Surrogate-model predictions

Within ML-estimated HSE06, Bi migration by the interstitial mechanism in HfO2 (space group P21/c) (monoclinic, charge +3) is found to have a migration barrier of 2.42 eV.
Within ML-estimated HSE06, the Ge_Al-I_O complex in θ-Al2O3 is found to have a binding energy (positive if they attract) (Fermi level at the valence band's top) of -0.93 eV.
A complex of a single Y atom replacing Zr and O at a site normally held by Zr at nearest-neighbour separation in HfZrO4 (space group Pc) (an ordered alloy) was studied in ML-predicted HSE06 (remark: shallow levels aren't counted), where its energy of the -5/-6 transition above the valence band top equals 5.37 eV.
Within ML-predicted HSE06, the N interstitial next to Be occupying one Si site in 4H-SiC is found to have an energy gain upon Be_Si(-1) + N_i(0) → Be_Si–N_i(-1) of 2.4 eV.
Within ML-HSE06, Zr on the Al sublattice and one Se atom in place of a host N atom side by side in wurtzite AlN (remark: shallow levels aren't counted) is found to have a E(0/-1) − E_VBM of 5.41 eV.
Within surrogate r2SCAN, Sb migration by the interstitial mechanism in SiO2 (space group P3221) (α-quartz, charge +5) is found to have a long-range migration barrier of 1.48 eV.
A single Fe interstitial as a nearest neighbour of W at a site normally held by Ga in beta-Ga2O3 was studied in surrogate HSE06 (remark: shallow levels aren't counted), where its transition level for +2/+1 relative to the VBM equals 2.89 eV.
Ti at a site normally held by Zr as a nearest neighbour of In occupying one Zr site in monoclinic ZrO2 (space group P21/c) was studied in surrogate HSE06, where its binding energy associated with In_Zr(0) + Ti_Zr(0) → In_Zr–Ti_Zr(0) equals 0.22 eV.